# Neural-network predictions (not first-principles results)

N2Nb3O4 (I4/mcm)
functional: ML-DFT (r2SCAN)
Drude plasma frequency: 2.28 eV

Pd2AuSn2 (R-3)
functional: ML-DFT (r2SCAN)
bulk modulus B: 118 GPa